Machine-learning estimates, not calculations

According to estimated r²SCAN+rVV10, hexagonal LaCu2 (0001)/monoclinic niobium ditelluride (20-1) has a work of interfacial separation of 1.7 J/m^2.

According to estimated r²SCAN+rVV10, C2/m Ni3Sn4(100) on I-42d CaGeN2(001) (remark: this method failed a lab check: work of separation) has a work of interfacial separation of 2 J/m^2.

According to estimated r²SCAN+rVV10, tetragonal niobium phosphide (001)/tetragonal Ba2OTe (001) (remark: this method failed a lab check: work of separation) has a work of interfacial separation of 1.2 J/m^2.

At the estimated r²SCAN+rVV10 level, orthorhombic iridium monosilicide (010)/hexagonal magnesium (0001) shows a work of interfacial separation of 2.9 J/m^2.

According to estimated r²SCAN+rVV10, fcc rhodium (100)/tetragonal dimolybdenum boride (101) has a work of interfacial separation of 5.8 J/m^2.

According to estimated r²SCAN+rVV10, hexagonal dysprosium (10-10)/hexagonal tantalum diboride (10-12) has a work of interfacial separation of 3.9 J/m^2.

According to estimated r²SCAN+rVV10, tetragonal MnIr (112)/hexagonal tantalum diboride (10-11) has a work of interfacial separation of 3.6 J/m^2.

At the estimated r²SCAN+rVV10 level, rock-salt thorium monoselenide (100)/tetragonal Ag2BaGeS4 (110) (remark: this method failed a lab check: work of separation) shows a work of interfacial separation of 0.9 J/m^2.

According to estimated r²SCAN+rVV10, C15 LuIr2 (100)/spinel magnesium indium sulfide (100) (remark: this method failed a lab check: work of separation) has a work of interfacial separation of 2.6 J/m^2.

At the estimated r²SCAN+rVV10 level, AlB2-type yttrium disilicide (10-10)/hexagonal magnesium diboride (10-11) shows a work of interfacial separation of 2 J/m^2.

At the estimated r²SCAN+rVV10 level, the iron (110)/lithium fluoride (110) (rock salt type) interface (remark: this method failed a lab check: a work of adhesion's change between two substrates) shows a work of separation (WoS) of 0.9 J/m^2.

At the estimated r²SCAN+rVV10 level, rock-salt mercury polonide (100)/tetragonal V8N (100) shows a work of interfacial separation of 2.9 J/m^2.